Estimates for ideal, clean interfaces

With estimated r2SCAN+rVV10, we obtain for RhTe(10-10)/LaInO3(001) (remark: this method failed a lab check: work of separation) an interface separation energy of 0.7 J m-2.

Calculations on KCl(110)/Ca2Nb2O7(110) with estimated r2SCAN+rVV10 yield an interface separation energy of 0.4 J m-2.

Calculations on Pm-3m TbZn(110) on Fddd TiGe2(010) with estimated r2SCAN+rVV10 yield an interface separation energy of 2.3 J m-2.

Calculations on NdPt2(100)/Hf5Ge3(10-10) with estimated r2SCAN+rVV10 yield an interface separation energy of 3.8 J m-2.

With estimated r2SCAN+rVV10, we obtain for P63/mmc AlTi4N3(0001) on P63/mmc CuS(0001) an interface separation energy of 5.3 J m-2.

Calculations on Fe3Al2Si4(010)/Cu3Sn(100) with estimated r2SCAN+rVV10 yield an interface separation energy of 2.5 J m-2.

Calculations on Fm-3m Pd(111) on Imm2 Cu2SnTe3(101) with estimated r2SCAN+rVV10 yield an interface separation energy of 2.2 J m-2.

Calculations on Ni3Sn4(001)/ErMg(100) with estimated r2SCAN+rVV10 yield an interface separation energy of 2.8 J m-2.

Calculations on CaAg(111)/BaGeO3(001) with estimated r2SCAN+rVV10 (remark: this method failed a lab check: work of separation) yield an interface separation energy of 1 J m-2.

Calculations on Rh(111)/IrSi(011) with estimated r2SCAN+rVV10 yield an interface separation energy of 4 J m-2.

Calculations on TiO2(100) (P4_2/mnm)/RbSmSe2(10-14) with estimated r2SCAN+rVV10 yield an interface separation energy of 0.7 J m-2.

With estimated r2SCAN+rVV10, we obtain for F-43m CuI(111)B on Fm-3m Na2Te(111) an interface separation energy of 0.4 J m-2.

Calculations on Y4C5(100)/Cu2ZnSiS4(010) with estimated r2SCAN+rVV10 (remark: this method failed a lab check: work of separation) yield an interface separation energy of 1.1 J m-2.

With estimated r2SCAN+rVV10, we obtain for Co2Si(001)/Ba2Nb5O9(001) an interface separation energy of 1.8 J m-2.

With estimated r2SCAN+rVV10, we obtain for Zr2Ni(101)/Ru5Si3(010) an interface separation energy of 4.6 J m-2.

With estimated r2SCAN+rVV10, we obtain for P63/mmc Co(10-10) on R-3m KErTe2(11-20) (remark: this method failed a lab check: work of separation) an interface separation energy of 1.4 J m-2.

With estimated r2SCAN+rVV10, we obtain for CaGeN2(001)/SrTe(100) an interface separation energy of 0.8 J m-2.

Calculations on TbZn(110)/InGaAs2(100) [zincblende (110)] with estimated r2SCAN+rVV10 (remark: this method failed a lab check: work of separation) yield an interface separation energy of 1.8 J m-2.

With estimated r2SCAN+rVV10, we obtain for Pm-3n V3Sb(110) on I4/mcm Zr2Ni(211) an interface separation energy of 4.4 J m-2.

With estimated r2SCAN+rVV10, we obtain for NdCd(100)/TmMg(100) an interface separation energy of 2.7 J m-2.

Calculations on P4132 Nb3Al2C(110) on Pm-3m TbZn(110) with estimated r2SCAN+rVV10 yield an interface separation energy of 3.1 J m-2.

Calculations on Nb3Sn(111)/Bi2O2S(110) with estimated r2SCAN+rVV10 (remark: this method failed a lab check: work of separation) yield an interface separation energy of 2.8 J m-2.

Calculations on Pt(110)/MoN(10-10) with estimated r2SCAN+rVV10 yield an interface separation energy of 3.8 J m-2.

With estimated r2SCAN+rVV10, we obtain for RuO2(100)/WC(10-10) an interface separation energy of 2.4 J m-2.

Calculations on Cu2HgSiTe4(110)/BaBiO3(111) with estimated r2SCAN+rVV10 yield an interface separation energy of 0.7 J m-2.

With estimated r2SCAN+rVV10, we obtain for hexagonal NbN(10-12)/InAs(100) (remark: this method failed a lab check: work of separation) an interface separation energy of 3.1 J m-2.

Calculations on FeSi(110)/CdSnAs2(110) with estimated r2SCAN+rVV10 yield an interface separation energy of 2 J m-2.

Calculations on Be(0001)/PtS2(0001) with estimated r2SCAN+rVV10 (remark: this method failed a lab check: work of separation) yield an interface separation energy of 0.7 J m-2.

Calculations on Ta2AlC(0001)/NiMnSb(111) with estimated r2SCAN+rVV10 yield an interface separation energy of 3.9 J m-2.

With estimated r2SCAN+rVV10, we obtain for K3P(10-10)/Ca3Ti2O7(110) an interface separation energy of 0.9 J m-2.

Calculations on V(100)/AuSn(10-10) with estimated r2SCAN+rVV10 yield an interface separation energy of 3.2 J m-2.

With estimated r2SCAN+rVV10, we obtain for BaTe3(001)/SiO2(001) (P4_12_12) an interface separation energy of 1.4 J m-2.